Machine-learning estimates, not calculations

Compound, Space group, Case, Functional, Remark, Result
wurtzite ZnO, -, Sn on the Zn sublattice and one Ge atom in place of a host Zn atom side by side, estimated HSE06, shallow levels aren't counted, ε(+1/0) referenced to the valence band edge 2.53 eV
2H-AlN, -, nearest-neighbour pair of a single N vacancy and Mn at a site normally held by Al, ML-estimated HSE06, -, equilibrium binding energy at the conduction band's bottom 0.86 eV
bixbyite Y2O3, -, substitutional sodium on the yttrium sublattice paired with a Co_i interstitial, ML-predicted HSE06, shallow levels aren't counted, location of ε(0/-1) above the valence band edge 3.15 eV
wurtzite BeO, -, first-neighbour pair formed by the Si-on-O substitution and the V_Be defect, ML-HSE06, -, Fermi-level-dependent binding energy at the valence band's top 3.18 eV
wurtzite GaN, -, extra H atom between lattice sites with a single Li interstitial as its nearest neighbour, estimated HSE06, -, E_B (neutral) 1.75 eV
TiN, Fm-3m, "P_Ti-V_Ti pair, rock-salt", ML-r2SCAN, -, energy barrier for diffusion (excluding formation) 3.54 eV
c-In2O3, -, Si atom occupying an In site next to interstitial Fe, ML-HSE06, shallow levels aren't counted, (+2/+1) level measured from the valence band maximum 2.32 eV
LaAlO3, R-3c, "Br_int, q = -1, rhombohedral", ML-r2SCAN, -, diffusion barrier 1.22 eV